Estimates for ideal, clean interfaces

With surrogate r2SCAN+rVV10, we obtain for Hf₅Al₃N(10-10)/Ru(10-10) a W_sep of 5.06 J/m2.
With surrogate r2SCAN+rVV10, we obtain for Fm-3m Ir(100) on Fm-3m ZrC(100) a W_sep of 3.85 J/m2.
Calculations on Pd₂B(110)/Li(100) with surrogate r2SCAN+rVV10 yield a W_sep of 2.39 J/m2.
With surrogate r2SCAN+rVV10, we obtain for Ca(001)/B-terminated Mo₂B(001) (CuAl2 type) (remark: this method has passed no lab check, and failed one on pairs that react) a W_sep of 2.48 J/m2.
Calculations on Fm-3m LiCl(100) on Fm-3m Cs2TeBr6(100) with surrogate r2SCAN+rVV10 yield a W_sep of 0.16 J/m2.
With surrogate r2SCAN+rVV10, we obtain for YbSi₂(11-21)/RhSi(110) a W_sep of 2.42 J/m2.
Calculations on Ta₃Al₂C(110)/Cu₂O(110) with surrogate r2SCAN+rVV10 (remark: this method failed a lab check: work of separation) yield a W_sep of 3.16 J/m2.
Calculations on F-43m InP(110) on Pbcn Rh2S3(001) with surrogate r2SCAN+rVV10 yield a W_sep of 1.51 J/m2.
With surrogate r2SCAN+rVV10, we obtain for In(110)/NaCl(110) (remark: this method failed a lab check: work of separation) a W_sep of 0.28 J/m2.
With surrogate r2SCAN+rVV10, we obtain for P6/mmm TiB2(0001) on P21/m MoTe2(001) a W_sep of 2.34 J/m2.
Calculations on SnTe(111)/MoSe₂(0001) with surrogate r2SCAN+rVV10 yield a W_sep of 0.29 J/m2.
With surrogate r2SCAN+rVV10, we obtain for TaMoN(001)/Ca₂V₂O₇(100) (remark: this method failed a lab check: work of separation) a W_sep of 2.08 J/m2.
With surrogate r2SCAN+rVV10, we obtain for Pnma HfSi(210) on Pnma NiSi(011) a W_sep of 2.91 J/m2.
Calculations on Pnma TiSi(001) on R-3m PtCoO2(0001) with surrogate r2SCAN+rVV10 yield a W_sep of 5.83 J/m2.
Calculations on YSF(0001)/hexagonal CdS(0001)B with surrogate r2SCAN+rVV10 yield a W_sep of 0.94 J/m2.
With surrogate r2SCAN+rVV10, we obtain for R32 Ni3Se2(10-11) on C2/m Al2O3(100) (remark: this method failed a lab check: work of separation) a W_sep of 0.39 J/m2.